A dilute V solute in Ti in P63/mmc was studied in ML-r2SCAN meta-GGA, where its E_sol relative to the pure solute element equals 0.46 eV.

the Mg2Ca3Sb (310) surface in Cmc21, No. 36 was studied in ML-r2SCAN meta-GGA, where its electron work function equals 3.05 eV.

A vacant N site in WIn2N4 in Pnma, No. 62 was studied in ML-HSE06 hybrid DFT (remark: further charges may be stable), where its transition level ε(+1/0) measured from the VBM equals 2.26 eV.

Within ML-r2SCAN+rVV10, Tl2SeS3 in P-3 is found to have a predicted energy band gap of 1.04 eV.

Within ML-r2SCAN meta-GGA, melt-quenched amorphous Ga–Ge (44 at.% Ga and 56 at.% Ge) (remark: a learned potential made the glass) is found to have a static dielectric constant of 20.7.

Ni9Nb2La in R-3m, No. 166 was studied in ML-r2SCAN meta-GGA, where its plasma frequency equals 2.39 eV.

Within ML-r2SCAN meta-GGA, Al3Sc2La3O12 in Ia-3d, No. 230 (temperature: 300) is found to have a direction-averaged phonon thermal conductivity of the isotopically pure crystal at 300 K from the Boltzmann transport equation with r2SCAN of 7.3 W m⁻¹ K⁻¹.

Within ML-r2SCAN meta-GGA, La4O4S3 in Amm2 is found to have an electronic dielectric constant of 5.34.

Within ML-r2SCAN meta-GGA, melt-quenched amorphous TaYSiTiOx (Ta:Y:Si:Ti = 46:38:8:8) (remark: a learned potential made the glass) is found to have a predicted electronic gap counting tail states of 3.63 eV.

The (20-25) surface of BaSr3B4Pd4Pt12 in R3m was studied in ML-r2SCAN meta-GGA, where its electron work function equals 3.66 eV.

ScIn3Se6 in I41/amd was studied in ML-HSE06 hybrid DFT, where its E_form equals -0.93 eV per atom.

the diamond(100)/Mo interface was studied in ML-r2SCAN with HSE06 band edges (remark: this method failed a lab check), where its φBn equals 4.15 eV.

the CuAuFe2 (012) surface in P21/m, No. 11 was studied in an ML model of the study of adsorption in HSE06+D4 (starting from r2SCAN's structures), where its H adsorption energy (HSE06+D4) equals -0.66 eV.

Within ML-r2SCAN+rVV10, Fr4GeSe4 in Cc, No. 9 is found to have an effective mass of electrons of 0.47 m_0.

Within ML-r2SCAN meta-GGA, a crystalline NbTaAl2/amorphous SiO2 gate stack (remark: a learned potential made the glass) is found to have an unrelaxed work of separation of 1.45 J m⁻².

A neutral vacant In site in InZr3 in Pm-3n, No. 223 (In-rich limit) was studied in ML-r2SCAN meta-GGA, where its E_f equals 3.85 eV.

Na2NiSi2O6 in R-3, No. 148 was studied in ML-r2SCAN+U, where its hole mass equals 8.6 m_0.

Within ML-r2SCAN meta-GGA, Li3Na2Br5O15 in Pnma, No. 62 is found to have a predicted energy band gap of 4.57 eV.

Within ML-r2SCAN meta-GGA, LaRuGe3 in Pm-3n is found to have an E_form of -0.55 eV per atom.

Within an ML model of a dielectric-dependent hybrid+SOC, β-In0.5Ga1.5O3/β-Al0.75Ga1.25O3 on β-In0.25Ga1.75O3(001) (remark: this method failed a lab check) is found to have a valence band offset Ev(first layer) − Ev(second layer) of 0.08 eV.

Within ML-r2SCAN meta-GGA, Au3Lu5 in P63/mcm, No. 193 is found to have a predicted energy band gap of 0.00 eV.

the ZrBaO3 (10-14) surface in R-3, No. 148 was studied in ML-r2SCAN meta-GGA, where its ionization potential equals 5.22 eV.

Within ML-r2SCAN meta-GGA, Al4Au3PdCa2 in P-4m2, No. 115 is found to have a modulus of elasticity in shear of 25.2 GPa.

Ta2Si on SiGe(110) was studied in ML-r2SCAN with HSE06 band edges (remark: this method failed a lab check), where its φBn equals 0.59 eV.

Mg2GeO4 in I-42d was studied in ML-HSE06 hybrid DFT, where its electronic dielectric constant equals 2.69.

CdCa4Ba2S7 in Pnma, No. 62 was studied in ML-r2SCAN+rVV10, where its effective mass of electrons equals 0.57 m_0.

melt-quenched amorphous YZnOx (Y:Zn = 94:6) was studied in ML-r2SCAN+rVV10 (remark: a learned potential made the glass), where its formation energy per atom equals -3.68 eV per atom.

Within ML-r2SCAN meta-GGA, melt-quenched amorphous titanium germanium oxide (Ge/(Ti+Ge) = 0.38) (remark: a learned potential made the glass) is found to have a static dielectric constant of 16.2.

Within ML-r2SCAN with hybrid band edges, a SiGe channel with an amorphous Mg0.8Ga0.2O1.1 dielectric (remark: a learned potential made the glass; this method failed a lab check) is found to have a conduction band discontinuity (barrier for electrons) of 1.28 eV.

orthorhombic Sr2Sn(100) on cubic SiC2N4(110) was studied in ML-r2SCAN+rVV10 with HSE06 band edges, where its valence band offset Ev(film) − Ev(substrate) equals 3.32 eV.

the P2TeS8 (001) surface in C2/m, No. 12 was studied in ML-r2SCAN+rVV10, where its surface energy equals 0.13 J m⁻².

Ca2Ba2As2O in I4/mmm, No. 139 was studied in ML-r2SCAN meta-GGA, where its B0 equals 49.3 GPa.